Estimated by a model fitted to DFT

## HfO2 (Pca21), As on O's site next to Be on Hf's site
surrogate HSE06 results
pair binding energy for As_O[-] + Be_Hf[2-] ⇌ (As_O–Be_Hf)[3-] (energy released on pairing): 0.51 eV

## hexagonal lanthanum oxide, C_La-P_La associate
ML-estimated HSE06 results
pair binding energy for neutral defects (energy released on pairing): 2.01 eV

## cubic Y<sub>2</sub>O<sub>3</sub> (Ia-3), Cd on the Y site adjacent to Mn on the Y site
ML-estimated HSE06 results
pair binding energy for neutral defects (energy released on pairing): 1.38 eV

## GaAs (gallium arsenide), As_Ga-Sn_Ga associate
ML-estimated HSE06 results
pair binding energy for As_Ga[2+] + Sn_Ga[+] ⇌ (As_Ga–Sn_Ga)[3+] (energy released on pairing): -0.58 eV

## cubic scandium oxide (Ia-3, no. 206), S_O-Y_Sc associate
ML-predicted HSE06 results
pair binding energy for neutral defects (energy released on pairing): 0.12 eV

## hexagonal boron nitride, C_B-Na_B associate
estimated HSE06 results
pair binding energy for neutral defects (energy released on pairing): 3.86 eV

## sapphire (alumina), Sb_Al-K_i associate
ML-predicted HSE06 results
pair binding energy for Sb_Al[2-] + K_i[-] ⇌ (Sb_Al–K_i)[3-] (energy released on pairing): 1.46 eV

## α-quartz silica, Te_O-H_i associate
ML-predicted HSE06 results
pair binding energy for EF at the CBM (energy released on pairing): 0.59 eV